Estimated by a model fitted to DFT

A tin–rhenium defect pair (SnTi–ReTi) in anatase (TiO₂) was studied in ML-predicted HSE06, where its E_b (Re(Ti)³⁺ + Sn(Ti)⁰ ⇌ (Re(Ti)-Sn(Ti))³⁺, > 0 is attractive) equals 0.04 eV.